These calculated values have been blurred a little, so none is exact

approximate HSE06 gives the (La_Hf + C_O) complex in monoclinic hafnium(IV) oxide (space group P21/c, no. 14) (remark: the host may rearrange around C_O–La_Hf(+5); C_O–La_Hf(+5) may not be converged; the host may rearrange around C_O(+6); C_O(+6) may not be converged) a pair binding energy for (C_O-La_Hf) (q = +5) from C_O (q = +6) + La_Hf (q = -1) (isolated defects minus complex) of 1.85 eV.
approximate HSE06 gives the (H_i + Si_Hf) complex in ordered Hf0.5Zr0.5O2 (space group Pc, no. 7) (an ordered alloy) a pair binding energy for EF at midgap (isolated defects minus complex) of 1.2 eV.
approximate HSE06 predicts that the (Sn_Ga + Cd_Ga) complex in gallium mononitride has a pair binding energy for (Cd_Ga-Sn_Ga) (q = 0) from Cd_Ga (q = -1) + Sn_Ga (q = +1) (isolated defects minus complex) of 0.72 eV.
approximate HSE06 gives the (Hf_Al + Ca_Al) complex in corundum (aluminum(III) oxide) (remark: some electrons of Hf_Al(-2) may be the host's own) a pair binding energy for EF at the CBM (isolated defects minus complex) of -0.18 eV.